Learned estimates of DFT results for real and hypothetical materials (not first-principles results):

[ML-DFT (r2SCAN)] magnesium tin mercury selenide Mg2SnHgSe4 (P6_1): bulk modulus = 35.0 GPa
[ML-DFT (r2SCAN)] Hf-Mg-Co compound Hf2MgCo3 (R-3m): bulk modulus = 129 GPa
[ML-DFT (r2SCAN)] MnSb2S4 (Pnma): bulk modulus = 30.5 GPa
[ML-DFT (r2SCAN)] Ag15As7RhAu7S30 (P-1): bulk modulus = 37.8 GPa
[ML-r2SCAN+rVV10] copper potassium aluminum fluoride CuK5Al4F30 (P-1): bulk modulus = 24.8 GPa
[ML-DFT (r2SCAN)] zirconium chromium silicide Zr6CrSi2 (P-62m): bulk modulus = 111 GPa
[ML-r2SCAN+rVV10] yttrium scandium oxide Y3ScO6 (Ia-3): bulk modulus = 158 GPa
[ML-r2SCAN+rVV10] N3Y4 (R-3): bulk modulus = 124 GPa